Machine-learning estimates, not calculations

ML-estimated HSE06 run on zinc-blende InP, fluorine at a phosphorus site beside calcium substituting for indium finished: fixed-charge binding energy (q = -1) = 1 eV